compound  symmetry  case  method  result
Sn2Te3P2Se3  P-1  -  ML-r2SCAN+rVV10  Debye temp. (from avg. phonon frequency) 277 K
CaThV2O8  I-4m2  -  ML-HSE06  reflectance R (hν < E_g) 0.100
CaY2CdP2O2  R-3m  300 K  ML-r2SCAN  heat capacity at constant volume (C_v) 1.96 MJ/(m³ K)
MgCrS4  P42/mbc  (100) slab, from the bulk band edges  ML-HSE06  electron affinity χ 4.86 eV
Y6FeAu2  P-62m  -  ML-r2SCAN  charge-current spin polarization P_j 12 %
Ba2CuO3  Immm  -  ML-r2SCAN  ω_LO,max at Γ 534 1/cm
RuOs3Ge4  R3  -  ML-r2SCAN  transverse wave speed c_T 2.56 km s⁻¹
CaYbF5  C2/c  -  ML-r2SCAN shifted to the HSE06 gap  refractive index at 589 nm 1.42
Mg6Zn2Ag  I4/mmm  -  ML-r2SCAN  reflectivity for light of wavelength 550 nm 86.8 %
Li2HfCrSe4  P-3m1  -  ML-r2SCAN+rVV10  reflectivity for light of wavelength 550 nm 23.8 %
Pb3MgGa6O12(O2)  R3m  -  ML-HSE06  bandgap calculated with spin–orbit coupling (SOC) 2.99 eV
La6Y3TaO16  I-4  -  ML-r2SCAN  max. thickness-mode k² 0.25 %